Task: estimate the ML-r2SCAN+rVV10 result for R-3 MgTiO3(01-12) on Pm-3m LuMg(100) (remark: this method failed a lab check).
Answer: work of separation 2.6 J/m²

Q: What does ML-r2SCAN+rVV10 give for BN(0001) [P6_3/mmc] on Rb3Sb(0001) [P6_3/mmc] (remark: this method failed a lab check)?
A: The work of separation is 0.2 J/m².

Q: What does ML-r2SCAN+rVV10 give for Tc(0001) [P6_3/mmc] on CuS2(100) [Pa-3] (remark: this method failed a lab check)?
A: The work of separation is 3.1 J/m².

Task: estimate the ML-r2SCAN+rVV10 result for ZrTe2(0001) [P-3m1] on IrSi(011) [Pnma] (remark: this method failed a lab check).
Answer: work of separation 0.7 J/m²

Task: estimate the ML-r2SCAN+rVV10 result for KCl(110) [Fm-3m] on PtGe2(101) [Pnnm] (remark: this method failed a lab check).
Answer: work of separation 0.4 J/m²

Task: estimate the ML-r2SCAN+rVV10 result for NaN3(01-12) [R-3m] on BiVO4(010) [C2/c] (remark: this method failed a lab check).
Answer: work of separation 0.6 J/m²

Task: estimate the ML-r2SCAN+rVV10 result for Ti3InN(111) [Pm-3m] on ZrO2(001) [P4_2/nmc] (remark: this method failed a lab check).
Answer: work of separation 2.8 J/m²

Q: What does ML-r2SCAN+rVV10 give for HfN(100) [Fm-3m] on FeF2(001) [P4_2/mnm] (remark: this method failed a lab check)?
A: The work of separation is 2.1 J/m².

Task: estimate the ML-r2SCAN+rVV10 result for MgF2(100) [P4_2/mnm] on SiC(110) [F-43m] (remark: this method failed a lab check).
Answer: work of separation 1.6 J/m²

Task: estimate the ML-r2SCAN+rVV10 result for YB6(111) [Pm-3m] on Cu2HgGeS4(110) [I-42m] (remark: this method failed a lab check).
Answer: work of separation 1.0 J/m²

Q: What does ML-r2SCAN+rVV10 give for P63/mmc LiNbO2(0001) on R-3c IrF3(0001), fit 2 (remark: this method failed a lab check)?
A: The work of separation is 2.9 J/m².

Task: estimate the ML-r2SCAN+rVV10 result for HfRu(100) [Pm-3m] on CuGaSe2(101) [I-42d], lattice match 2 (remark: this method failed a lab check).
Answer: work of separation 2.7 J/m²

Q: What does ML-r2SCAN+rVV10 give for AlSb(110) [F-43m] on B2O3(01-11) [P3_121] (remark: this method failed a lab check)?
A: The work of separation is 0.2 J/m².

Task: estimate the ML-r2SCAN+rVV10 result for ZrIr3(100) [Pm-3m] on In2Ge2O7(110) [C2/m] (remark: this method failed a lab check).
Answer: work of separation 2.5 J/m²

Q: What does ML-r2SCAN+rVV10 give for Sr2NBr(10-14) [R-3m] on Sr3SiO5(101) [P4/ncc] (remark: this method failed a lab check)?
A: The work of separation is 1.0 J/m².

Task: estimate the ML-r2SCAN+rVV10 result for Fdd2 PtF4(100) on R3m NiS(11-20) (remark: this method failed a lab check).
Answer: work of separation 1.3 J/m²